{"compound": "CsLi2(OH)3", "space_group": "Cmcm", "method": "ML-r2SCAN", "total (electronic + ionic) dielectric constant": 8.2}
{"compound": "Ga2V4O13", "space_group": "Ama2", "method": "ML-r2SCAN", "K0 [GPa]": 41.6}
{"compound": "K2HfCrS4", "space_group": "Fddd", "method": "ML-r²SCAN+rVV10", "enthalpy of formation [eV per atom]": -1.49}
{"compound": "NbPdB7", "space_group": "R-3m", "method": "ML-r²SCAN+rVV10", "K0 [GPa]": 238}